Compound & Symmetry & System & Theory & Remark & Result \\
\hline
Cu₃Ga₂(112̄6) surface & R3̄m, no. 166 & - & ML-r²SCAN & - & E_vac − EF 4.5 eV \\
CoGeP2 & I-42d & P vacancy, in the growth that favours it most & ML-r²SCAN with HSE06 band edges & further charges may be stable & E_form (EF at midgap) 1.8 eV \\
amorphous Mn48Te43Se9 & - & - & ML-r²SCAN+rVV10 & a learned potential made the glass & mass per unit volume 5.5 g/cc \\
Ba2ZnBi3B9O21 & P21/c & at 300 K & ML-r²SCAN & - & phonon thermal conductivity of the isotopically pure crystal 1.6 W/(m K) \\